The numbers that follow are not calculations or measurements: all are machine-learned estimates of what the specified method would give. Some random noise has been added.

In the surrogate HSE06 description of Cr on Ge's site next to interstitial Hf in diamond-cubic Ge (Fd-3m), the binding energy (positive if they attract) (between neutral defects) is 2.2 eV.
For Nb₀.₉Ti₀.₁O₂.₄₅ on SiGe(001) with one Nb atom in an interstitial position at the interface (remark: an idealized interface; a learned potential made the glass), the segregation energy per dopant atom expected from surrogate r2SCAN is about -2.4 eV.
The predicted E_b for neutral defects (positive = bound) for the Cr_i-Al_i associate in quartz-type GeO2, using surrogate HSE06, is 1.4 eV.
Property: solute segregation energy (energy with the dopant at its preferred interface site less that with it in the semiconductor); system: Bi at a site normally held by Si at the SiGe(110) face beneath a layer of IrGa (remark: an idealized interface); surrogate r2SCAN value: -1.06 eV.
Note that the surrogate r2SCAN segregation energy per atom (most stable interface position minus a position inside the semiconductor) for a single As atom replacing Si in the interfacial region of ZrSi₂/Si(110) (remark: an idealized interface) is -1.2 eV.
